Surrogate-model predictions

Within estimated r2SCAN+rVV10, a film of CoGa3(111) [P4_2/mnm] on Mo2N(100) [I4_1/amd] is found to have a work of separation of 2.88 J/m².